Na4FeAlTa2O10 (Pmc21), (110) surface by ML-r2SCAN => surface energy 1.2 J/m2
Pt₂Al(112) (I4/mmm) by ML-RPBE => work function 4.8 eV
MgAl₂SnAs₄(102) (I4̄2m), from the bulk band edges by ML-r2SCAN+rVV10 => VBM depth below vacuum 5.5 eV
AuPN₄ (P4̄2₁c) by ML-r2SCAN+rVV10 => formation energy 0.2 eV atom⁻¹
Sr₂Nb₂ZnNi₂Sn₂Au₆ (Cm) by ML-r2SCAN => formation energy -0.4 eV atom⁻¹
yttrium oxytelluride (P3̄m1), temperature: 300 by ML-r2SCAN => Tr(κL)/3 of the isotopically pure material at 300 K (BTE, r2SCAN functional) 11 W/m-K
amorphous ZrO₂ with a Mg₃Fe metal gate by ML-r2SCAN (remark: a learned potential made the glass) => unrelaxed interfacial separation energy per unit area 1.9 J/m2
Y2O2S (P-3m1) by ML-r2SCAN+rVV10 => Tr(κL)/3 of the isotopically pure material at 300 K (BTE, r2SCAN functional) 18 W/m-K
ZrCu5 on Si(111), with segregated W by ML-r2SCAN with HSE06 band edges (remark: this method failed a lab check) => barrier height ΦBn 0.4 eV
Zr₃ScZn (Cm) by ML-r2SCAN => elastic shear modulus 39 GPa
Sc5C4Se (I4/m) by ML-r2SCAN => bulk resistivity at room temperature 30 μΩ cm
Sr₂Au₇Bi (P4̄m2) by ML-PBEsol => K0 82 GPa
Ru(0001) on KTaO3(110) (cubic perovskite structure) by ML-r2SCAN+rVV10 with HSE06 band edges => barrier height ΦBn -0.1 eV
PrMg₆Zn (Amm2) by ML-r2SCAN => plasma energy ħω_p 3.6 eV
Al₂HfSe₅ (C2/m) by ML-r2SCAN and r2SCAN+rVV10 => εs 14
Fr2LiAlP2 (Ibam) by ML-r2SCAN+rVV10 => electron band mass 0.4 m₀
ZrCu₅/4H-SiC(0001̄) interface by ML-r2SCAN with HSE06 band edges (remark: this method failed a lab check) => barrier height ΦBn 1.7 eV
LaAg₂Al₄Si (P4/nmm) by ML-r2SCAN => formation energy -0.4 eV atom⁻¹
β-Al₀.₂₅In₀.₂₅Ga₁.₅O₃/β-Ga₁.₅Al₀.₅O₃, pseudomorphic on β-AlGaO₃(2̄01) by an ML model of a dielectric-dependent hybrid with spin–orbit coupling (remark: this method failed a lab check) => hole barrier from β-Al₀.₂₅In₀.₂₅Ga₁.₅O₃ into β-Al₀.₅Ga₁.₅O₃ 0.2 eV
In₃CuNi₃SnO₇ (P4mm) by ML-PBEsol => bulk resistivity at room temperature 28 μΩ cm
cobalt(III) selenide(010) (Cc) by ML-r2SCAN => work function 5.4 eV
PdCu on Si(001), with segregated F by ML-r2SCAN with HSE06 band edges (remark: this method failed a lab check) => barrier height ΦBn 0.6 eV
NbCrCo₂ (F4̄3m) by ML-r2SCAN, from the Fermi surface => directionally averaged Drude plasma energy 3.0 eV
AgTi2(PO4)3 (R-3) by ML-HSE06 => estimated band-gap energy 3.9 eV
Ti₄NbN₄ (I4/m) by ML-r2SCAN => plasma energy ħω_p 3.7 eV
GaSb₀.₈₁₂₅As₀.₁₈₇₅/In₀.₁₂₅Al₀.₇₅Ga₀.₁₂₅As₀.₆₂₅Sb₀.₃₇₅, pseudomorphic on InP(001) by ML-HSE06 with spin–orbit coupling (remark: this method failed a lab check) => hole barrier from GaAs₀.₁₈₇₅Sb₀.₈₁₂₅ into In₀.₁₂₅Al₀.₇₅Ga₀.₁₂₅As₀.₆₂₅Sb₀.₃₇₅ 0.7 eV
DyLiSe2 (P212121) by ML-HSE06 => ε_inf 5.9
amorphous Hf0.6La0.4O1.54N0.17 on monolayer MoTe2 by ML-r2SCAN with hybrid band edges (remark: a learned potential made the glass; this method failed a lab check) => conduction band offset (barrier for electrons) 2.6 eV
a-SiO₂/a-HfO₂ interface with Pb–Ta oxide interlayer (cation ratio 75:25) by ML-r2SCAN (remark: a learned potential made the glass; this method failed a lab check; the HfO2 is largely crystalline) => ΔVth -0.73 V
GaSb/Al0.625Ga0.375As0.5Sb0.5 on GaSb(001) by ML-HSE06 with spin–orbit coupling (remark: this method failed a lab check) => electron barrier from GaSb into Al₀.₆₂₅Ga₀.₃₇₅As₀.₅Sb₀.₅ 0.2 eV
K₂Ca(TeO₃)₂ (R3̄m) by ML-r2SCAN => hole mass 6 m₀
AlSiS₃(001) (C2/m), from the bulk band edges by ML-HSE06 => VBM depth below vacuum 6.6 eV